A fitted model's guesses for materials that may not exist.

Compound, Space group, Method, Volume scaling exponent of the magnetic moment
monoclinic CoMn2ScAs2O12, Cm, ML-r2SCAN+U, 0.43